Estimates from a network trained on simulations

[ML-r2SCAN+rVV10] cadmium lanthanum sulfide CdLa2S4 (Fd-3m): vibrational free energy (100 K) = 25.0 meV/atom
[ML-r2SCAN meta-GGA] strontium cobalt rhodium oxide Sr2CoRhO6 (P21/c): vibrational free energy (100 K) = 53.4 meV/atom
[ML-r2SCAN meta-GGA] lithium barium niobium oxide LiBa4Nb3O12 (Im-3m): vibrational free energy (100 K) = 52.0 meV/atom
[ML-r2SCAN+rVV10] IGeTe3 (C2/m): vibrational free energy (100 K) = 7.0 meV/atom
[ML-r2SCAN meta-GGA] intermetallic In6Rh7Co16 (Fm-3m): vibrational free energy (100 K) = 26.5 meV/atom
[ML-r2SCAN meta-GGA] LiCa4Sb3O12 (Im-3m): vibrational free energy (100 K) = 61.8 meV/atom
[ML-r2SCAN meta-GGA] Na4Ca3Ge2N6 (C2/m): vibrational free energy (100 K) = 55.3 meV/atom
[ML-r2SCAN meta-GGA] Y3Ta3B9Se4 (P4/mnc): vibrational free energy (100 K) = 66.4 meV/atom